Estimated by a model fitted to DFT

P63/mmc Nb4AlC3(0001) on Fm-3m Co2MnSi(111)
functional: ML-r²SCAN+rVV10
ideal work of separation: 4.84 J/m2

Ca(111) on MgGa2O4(001) (spinel structure)
functional: ML-r²SCAN+rVV10
remark: this method failed a lab check: a work of adhesion's change between two substrates
ideal work of separation: 1.48 J/m2

P-3m1 SiTe2(01-11) on F-43m CdTe(110)
functional: ML-r²SCAN+rVV10
remark: this method failed a lab check: work of separation
ideal work of separation: 0.18 J/m2

Ru(0001) on top of polar orthorhombic hafnia-structured ZrO₂(110)
functional: ML-r²SCAN+rVV10
remark: this method failed a lab check: a work of adhesion's change between two substrates
ideal work of separation: 1.97 J/m2

IrO₂(110) [P4₂/mnm] deposited on CuCl(110) [F-43m]
functional: ML-r²SCAN+rVV10
remark: this method failed a lab check: work of separation
ideal work of separation: 1.15 J/m2

NdCd(100) [Pm-3m] deposited on MgAu(111) [Pm-3m]
functional: ML-r²SCAN+rVV10
ideal work of separation: 2.57 J/m2

Ti₃B₄(001) [Immm] deposited on Ta₃B₂(110) [P4/mbm]
functional: ML-r²SCAN+rVV10
ideal work of separation: 4.35 J/m2

TiSi₂(021) [Cmcm] deposited on CaCN₂(01-12) [R-3m]
functional: ML-r²SCAN+rVV10
remark: this method failed a lab check: work of separation
ideal work of separation: 0.68 J/m2

NbP(001) [I4₁md] deposited on Nd₂O₂Se(0001) [P-3m1]
functional: ML-r²SCAN+rVV10
remark: this method failed a lab check: work of separation
ideal work of separation: 2.14 J/m2

V₂AlC(0001) [P6₃/mmc] deposited on Zr(0001) [P6₃/mmc]
functional: ML-r²SCAN+rVV10
ideal work of separation: 4.45 J/m2

ScS(100) [Fm-3m] deposited on Pd₇Se₂(001) [P2₁/c]
functional: ML-r²SCAN+rVV10
ideal work of separation: 2.09 J/m2

Ta₂Se(001) [P4/nmm] deposited on SrSn(111) [Cmcm]
functional: ML-r²SCAN+rVV10
ideal work of separation: 0.62 J/m2

ZrN(100) [Fm-3m] deposited on ScPd₃(100) [Pm-3m]
functional: ML-r²SCAN+rVV10
ideal work of separation: 2.87 J/m2

Hf(0001) on top of CoSi₂(111)
functional: ML-r²SCAN+rVV10
remark: this method has passed no lab check, and failed one on pairs that react
ideal work of separation: 4.18 J/m2

P-421c Pd4S(100) on P31c Si3N4(10-10)
functional: ML-r²SCAN+rVV10
remark: this method failed a lab check: work of separation
ideal work of separation: 2.36 J/m2

P63/mmc Cd(10-11) on P21/c Co2Al9(101)
functional: ML-r²SCAN+rVV10
ideal work of separation: 2.04 J/m2

Sr₂Nb₅O₉(001) [P4/mmm] deposited on CaZrO₃(010) [Pnma]
functional: ML-r²SCAN+rVV10
remark: this method failed a lab check: work of separation
ideal work of separation: 2.72 J/m2

Fm-3m KI(110) on F-43m LiZnP(110)
functional: ML-r²SCAN+rVV10
ideal work of separation: 0.38 J/m2

Ac(111) [Fm-3m] deposited on LuIr₂(111) [Fd-3m]
functional: ML-r²SCAN+rVV10
ideal work of separation: 3.55 J/m2

Cr(110) [Im-3m] deposited on C(110) [Fd-3m]
functional: ML-r²SCAN+rVV10
remark: this method failed a lab check: work of separation
ideal work of separation: 5.96 J/m2

Cu(111) [Fm-3m] deposited on MgSe(100) [Fm-3m]
functional: ML-r²SCAN+rVV10
remark: this method failed a lab check: work of separation
ideal work of separation: 1.01 J/m2

TbTe(100) [Fm-3m] deposited on LaSn₃(100) [Pm-3m]
functional: ML-r²SCAN+rVV10
ideal work of separation: 0.94 J/m2

Ir(100) [Fm-3m] deposited on CoAl(110) [Pm-3m]
functional: ML-r²SCAN+rVV10
ideal work of separation: 5.52 J/m2

Pm-3m SrMg(100) on P21/c HfO2(10-1)
functional: ML-r²SCAN+rVV10
remark: this method failed a lab check: work of separation
ideal work of separation: 1.28 J/m2

FeNi₃(110) [Pm-3m] deposited on PrN(100) [Fm-3m]
functional: ML-r²SCAN+rVV10
remark: this method failed a lab check: work of separation
ideal work of separation: 2.52 J/m2

Pnma Pt2Ge3(100) on C2/m ZnV2O6(001)
functional: ML-r²SCAN+rVV10
remark: this method failed a lab check: work of separation
ideal work of separation: 0.72 J/m2

Co(10-10) [P6₃/mmc] deposited on PtGe(001) [Pnma]
functional: ML-r²SCAN+rVV10
ideal work of separation: 2.92 J/m2

ZrRh₃(111) [Pm-3m] deposited on InGaO₃(0001) [P6₃/mmc]
functional: ML-r²SCAN+rVV10
remark: this method failed a lab check: work of separation
ideal work of separation: 2.08 J/m2

TaN(100) [Fm-3m] deposited on V₂B₃(010) [Cmcm]
functional: ML-r²SCAN+rVV10
ideal work of separation: 5.86 J/m2

BaNiO₃(11-20) [P6₃/mmc] deposited on BaSe(100) [Fm-3m]
functional: ML-r²SCAN+rVV10
ideal work of separation: 0.79 J/m2

FeB(210) [Pnma] deposited on PdSe₂(001) [Pbca]
functional: ML-r²SCAN+rVV10
remark: this method failed a lab check: work of separation
ideal work of separation: 1.15 J/m2

PtSb(10-10) [P6₃/mmc] deposited on Nb₄AlC₃(0001) [P6₃/mmc]
functional: ML-r²SCAN+rVV10
ideal work of separation: 3.03 J/m2